A fitted model's guesses for materials that may not exist:

ML-r2SCAN+U predicts that Rb36Fe7SiO28 (space group Imm2) has an electron effective mass of 0.7 m₀.

ML-r2SCAN+rVV10 predicts that RbAcSiTe4 (space group P21/m) has an electron effective mass of 0.7 m₀.

ML-r2SCAN meta-GGA gives K3VO(CO3)(O2)2 (space group Cm) an electron effective mass of 15 m₀.

ML-r2SCAN meta-GGA predicts that Li3Al11S18 (space group C2) has an electron effective mass of 0.5 m₀.

ML-r2SCAN+U gives MgYb2Ge4O12 (space group C2) an electron effective mass of 43 m₀.

ML-r2SCAN meta-GGA gives Mg5(CrO3)3F (space group Cm) an electron effective mass of 5 m₀.

ML-r2SCAN+rVV10 predicts that LiScSn2Br8 (space group P2/m) has an electron effective mass of 1.8 m₀.

ML-r2SCAN meta-GGA predicts that Sr4RhPO8 (space group Cmmm) has an electron effective mass of 1.1 m₀.

ML-r2SCAN+rVV10 gives C28H36Si2O4Se2 (space group P-1) an electron effective mass of 6 m₀.

ML-r2SCAN+rVV10 predicts that Mn28H18N4O4S4 (space group P-1) has an electron effective mass of 2.2 m₀.

ML-r2SCAN+U gives Ni5Mo7O26 (space group P2) an electron effective mass of 10 m₀.

ML-r2SCAN+rVV10 predicts that AgSbSe2 (space group C2/c) has an electron effective mass of 0.4 m₀.

ML-r2SCAN+rVV10 gives ordered Sr2.5Ca2.5MgS6 (space group P-3) an electron effective mass of 0.6 m₀.

ML-HSE06 with spin-orbit coupling where it matters, over all directions gives Rb2LiNbSe4 (space group Fddd) an electron effective mass of 1.4 m₀.

ML-r2SCAN+U predicts that Sn2O(BO3) (space group Pnma) has an electron effective mass of 1.3 m₀.

ML-r2SCAN+rVV10 predicts that SnBr4 (space group C2/m) has an electron effective mass of 0.7 m₀.

ML-r2SCAN+rVV10 predicts that HgGaCl3 (space group P21) has an electron effective mass of 0.7 m₀.

ML-r2SCAN+rVV10 predicts that CdAgSCl (space group R-3m) has an electron effective mass of 0.25 m₀.

ML-r2SCAN+U+rVV10 predicts that KTlMn2Cl6 (space group C2/c) has an electron effective mass of 3 m₀.

ML-r2SCAN+rVV10 predicts that CsSbSiS4 (space group P21/c) has an electron effective mass of 1.0 m₀.

ML-r2SCAN meta-GGA predicts that Fr2Cr2SiS6 (space group C2/m) has an electron effective mass of 2.0 m₀.

ML-r2SCAN meta-GGA gives Cd(HF)(AuF6)2 (space group P21/c) an electron effective mass of 8 m₀.

ML-r2SCAN+rVV10 predicts that C8H16Cu4I4Te4 (space group P4/n) has an electron effective mass of 0.9 m₀.

ML-r2SCAN meta-GGA gives Rb2Sr5CrAs3H6 (space group P63/mcm) an electron effective mass of 1.7 m₀.